Estimated by a model fitted to DFT

{"formula": "tetragonal YSi2(001)/orthorhombic Ir2Si(100) interface", "xc": "estimated r2SCAN+rVV10", "ideal work of separation [J m-2]": 5.2}
{"formula": "hexagonal WC(11-20)/hexagonal Cd(10-10) interface", "xc": "estimated r2SCAN+rVV10", "ideal work of separation [J m-2]": 2.33}
{"formula": "TiAl(101)/Zr-ended ZrB2(0001) interface", "xc": "estimated r2SCAN+rVV10", "remark": "this method has passed no lab check, and failed one on pairs that react", "ideal work of separation [J m-2]": 3.82}
{"formula": "P4/mmm NbRu(111) on P4/nmm CaHBr(001)", "xc": "estimated r2SCAN+rVV10", "remark": "this method failed a lab check: work of separation", "ideal work of separation [J m-2]": 0.54}
{"formula": "MAX-phase Ti2AlN(0001)/orthorhombic Zr3AlN(001) interface", "xc": "estimated r2SCAN+rVV10", "ideal work of separation [J m-2]": 3.74}
{"formula": "TaN(10-10) (P-6m2)/half-Heusler TmNiSb(100) interface", "xc": "estimated r2SCAN+rVV10", "remark": "this method failed a lab check: work of separation", "ideal work of separation [J m-2]": 1.92}
{"formula": "tetragonal TiAl(001)/chalcopyrite CuBS2(110) interface", "xc": "estimated r2SCAN+rVV10", "remark": "this method failed a lab check: work of separation", "ideal work of separation [J m-2]": 3.17}
{"formula": "Im-3m Ir3Ge7(110) on Pm-3m CoGa(110)", "xc": "estimated r2SCAN+rVV10", "ideal work of separation [J m-2]": 2.77}
{"formula": "TiSi2(010) (Cmcm)/orthorhombic Pd2B(010) interface", "xc": "estimated r2SCAN+rVV10", "ideal work of separation [J m-2]": 2.84}
{"formula": "tetragonal MgF2(110)/orthorhombic Cs2P3(111) interface", "xc": "estimated r2SCAN+rVV10", "ideal work of separation [J m-2]": 0.44}
{"formula": "bcc K(110)/cubic Cu3Au(110) interface", "xc": "estimated r2SCAN+rVV10", "ideal work of separation [J m-2]": 1.29}
{"formula": "fcc Cu(111)/D022 NbGa3(112) interface", "xc": "estimated r2SCAN+rVV10", "ideal work of separation [J m-2]": 2.94}